# ML estimates (not first-principles results)

With ML-r²SCAN+rVV10, we obtain for Sr4Tb4SnPdSe12 in C2221 (remark: 4f levels left out) a predicted band-gap energy of 0.88 eV.